Estimated by a model fitted to DFT

crystal; case; method; remark; result
Hf0.5Zr0.5O2 in hafnia's polar orthorhombic form, with Hf and Zr in alternate (001) planes; V_Zr vacancy next to an O interstitial; ML-HSE06; shallow levels aren't counted; ε(0/-2) − E_V 1.8 eV
zircon (ZrSiO4); substitutional La on the Zr sublattice paired with substitutional Mg on the Si sublattice; ML-estimated HSE06; shallow levels aren't counted; -1/-3 level, VBM-referenced 2 eV
α-Al2O3; nearest-neighbour configuration of an interstitial Li atom and an interstitial Cr atom; ML-estimated HSE06; shallow levels aren't counted; +1/0 charge-state transition energy above the VBM 6.79 eV
polar orthorhombic HfO2; first-neighbour pair formed by a single Ba atom replacing Hf and a vacant O site; ML-predicted HSE06; shallow levels aren't counted; E(+2/0) − E_VBM 1 eV